Estimated by a model fitted to DFT

{"compound": "beta-Si3N4", "space_group": "P63/m", "system": "Ca on Si's site next to interstitial C", "method": "surrogate HSE06", "remark": "shallow levels aren't counted", "transition level above valence band (-1/-2) [eV]": 3.48}
{"compound": "ZrO2", "space_group": "P42/nmc", "system": "Sn migration by the interstitial mechanism, tetragonal, charge +2", "method": "ML-predicted r2SCAN", "migration barrier [eV]": 1.73}